Learned estimates of DFT results for materials that may not exist (not simulated directly).

We ran ML-r2SCAN meta-GGA on the (011) surface of NbPt (Pmma) and found that its surface energy is 2.37 J m⁻².
We ran ML-r2SCAN meta-GGA on the (100) surface plane of Pd2ZnAl6 intermetallic (C2/m, No. 12) and found that its surface energy is 1.11 J m⁻².
When the (31-1) surface plane of Ta2Mo2N3 (tantalum molybdenum nitride) (C2/m, No. 12) is calculated with ML-r2SCAN meta-GGA, the surface energy is 1.70 J m⁻².
When the (111) surface plane of Pt6ZnTe (platinum zinc telluride) (Fm-3m, No. 225) is calculated with ML-r2SCAN meta-GGA, the surface energy is 1.03 J m⁻².
We ran ML-r2SCAN meta-GGA on the (0001) surface plane of NaLi6TaO6 (sodium lithium tantalum oxide) (R-3m, No. 166) and found that its surface energy is 0.71 J m⁻².
We ran ML-r2SCAN meta-GGA on the (11-22) surface plane of KLaSn2Te2O12 (P312, No. 149) and found that its surface energy is 0.97 J m⁻².
When the (10-11) surface plane of CaHg2N2 (calcium mercury nitride) (P-3m1, No. 164) is calculated with ML-r2SCAN+rVV10, the surface energy is 0.58 J m⁻².
We ran ML-r2SCAN+rVV10 on the (10-11) surface of MgSe (P63mc) and found that its surface energy is 0.75 J m⁻².